Q: What does ML-r2SCAN give for the Ta-Mo-Ru-Au compound Ta₅Mo₇Ru₁₇Au₇ (I4/mmm)?
A: The stiffness matrix element C12 is 177 GPa.

Task: estimate the ML-r2SCAN result for HfRu₆P₄ (hafnium ruthenium phosphide) (P-6m2).
Answer: stiffness matrix element C12 192 GPa

Task: estimate the ML-r2SCAN result for BaMg2N2 (I4/mcm).
Answer: stiffness matrix element C12 68 GPa

Q: What does ML-r2SCAN give for La2CuGaAl6 (P4mm)?
A: The stiffness matrix element C12 is 45 GPa.

Task: estimate the ML-r²SCAN+rVV10 result for Cu₃NbSe₂Te₂ (Cmm2).
Answer: stiffness matrix element C12 23 GPa

Task: estimate the ML-r²SCAN+rVV10 result for Sc4Sb3As (Cmmm).
Answer: stiffness matrix element C12 29 GPa

Task: estimate the ML-r²SCAN+U+rVV10 result for Ta₂Cu₃H₁₆C₈O₂₀ (Cmcm).
Answer: stiffness matrix element C12 22 GPa

Q: What does ML-r2SCAN give for Cr₃GaC₂ (chromium gallium carbide) (P6₃/mmc)?
A: The stiffness matrix element C12 is 88 GPa.

Task: estimate the ML-r2SCAN result for YPt₆B₂ (yttrium platinum boride) (P6/mmm).
Answer: stiffness matrix element C12 180 GPa

Task: estimate the ML-r2SCAN result for Sr₂Fe₂Sn₂O (strontium iron tin oxide) (I4/mmm).
Answer: stiffness matrix element C12 41 GPa

Q: What does ML-r2SCAN give for Sr₃MgNi₉N₇ (strontium magnesium nickel nitride) (R3m)?
A: The stiffness matrix element C12 is 89 GPa.

Task: estimate the ML-r2SCAN result for Ge₃MnNi₁₂Sn₃Tb₄ (P3m1).
Answer: stiffness matrix element C12 94 GPa

Task: estimate the ML-r2SCAN result for Rh2NiGa (P4/mmm).
Answer: stiffness matrix element C12 151 GPa

Q: What does ML-r2SCAN give for the U-Co-Al compound UCo₂Al₂ (I4/mmm)?
A: The stiffness matrix element C12 is 73 GPa.

Task: estimate the ML-r2SCAN result for the La-Co-Au compound La₄CoAu₂ (C2/m).
Answer: stiffness matrix element C12 36 GPa

Q: What does ML-r²SCAN+rVV10 give for SeSr₃Te₂ (Immm)?
A: The stiffness matrix element C12 is 13 GPa.